Formula	Symmetry	Case	Functional	Valence band maximum below the vacuum level [eV]
Cu2SnS2	Pm	(12-1) surface	ML-r²SCAN+rVV10	4.79
N3RhTe	Pnma, no. 62	(001) surface plane	ML-DFT-r2SCAN	4.69